Q: What does ML-r²SCAN give for tetragonal SrCuOS (P4/nmm)?
A: The vibrational free energy (600 K) is -130 meV/atom.

Q: What does ML-r2SCAN+U give for monoclinic Tl₂MoF₄ (P2₁/c)?
A: The vibrational free energy (600 K) is -187 meV/atom.

Task: estimate the ML-r²SCAN result for Ta5Ni4O4 (I4/m).
Answer: vibrational free energy (600 K) -99 meV/atom

Task: estimate the ML-r²SCAN result for monoclinic Er₃YSc₄S₁₂ (Pm).
Answer: vibrational free energy (600 K) -128 meV/atom

Q: What does ML-r²SCAN give for trigonal Rh₂NiSn (P-3m1)?
A: The vibrational free energy (600 K) is -160 meV/atom.

Task: estimate the ML-r²SCAN result for cubic SnMoO₄ (P2₁3).
Answer: vibrational free energy (600 K) -84 meV/atom

Q: What does ML-r²SCAN give for rhombohedral Ta₂Al (R-3)?
A: The vibrational free energy (600 K) is -143 meV/atom.

Q: What does ML-r2SCAN+U+rVV10 give for orthorhombic Mo₂C₅ (Pmmn)?
A: The vibrational free energy (600 K) is 38 meV/atom.

Q: What does ML-r2SCAN+U give for rhombohedral CaNi(TiO₃)₂ (R-3)?
A: The vibrational free energy (600 K) is -34 meV/atom.

Q: What does ML-r²SCAN give for HgZnSi2As3P (P1)?
A: The vibrational free energy (600 K) is -136 meV/atom.

Task: estimate the ML-r²SCAN result for monoclinic Ba₂Ga(BO₃)₂Cl (P2₁/m).
Answer: vibrational free energy (600 K) -44 meV/atom

Q: What does ML-r²SCAN give for cubic CrTc (Pm-3m)?
A: The vibrational free energy (600 K) is -119 meV/atom.

Task: estimate the ML-r²SCAN result for TlMg2O4 (Fd-3m).
Answer: vibrational free energy (600 K) -56 meV/atom

Task: estimate the ML-r2SCAN+rVV10 result for RbTbCdO3 (Cmcm).
Answer: vibrational free energy (600 K) -121 meV/atom

Q: What does ML-r²SCAN give for cubic AgAl₅Se₈ (F-43m)?
A: The vibrational free energy (600 K) is -145 meV/atom.

Q: What does ML-r²SCAN give for trigonal AgPdGaF₆ (P-31c)?
A: The vibrational free energy (600 K) is -113 meV/atom.

Task: estimate the ML-r2SCAN+rVV10 result for calcioaravaipaite (Ca₂PbAlF₉).
Answer: vibrational free energy (600 K) -84 meV/atom

Q: What does ML-r2SCAN+rVV10 give for rhombohedral CrW₄Se₁₀ (R3m)?
A: The vibrational free energy (600 K) is -135 meV/atom.

Task: estimate the ML-r²SCAN result for triclinic copper tungstate (P-1).
Answer: vibrational free energy (600 K) -43 meV/atom

Q: What does ML-r2SCAN+rVV10 give for Ti2H5Cl3O (Pca21)?
A: The vibrational free energy (600 K) is 33 meV/atom.

Task: estimate the ML-r2SCAN+rVV10 result for tetragonal In₈AlAs₉ (I-4m2).
Answer: vibrational free energy (600 K) -179 meV/atom

Q: What does ML-r2SCAN+rVV10 give for triclinic FrNiPS₄ (P-1)?
A: The vibrational free energy (600 K) is -144 meV/atom.

Q: What does ML-r²SCAN give for tetragonal Na₂Ca₂O₃ (I4₁/amd)?
A: The vibrational free energy (600 K) is -79 meV/atom.

Q: What does ML-r²SCAN give for triclinic Ti₉Mn₂Co₁₅Ge₁₂ (P-1)?
A: The vibrational free energy (600 K) is -111 meV/atom.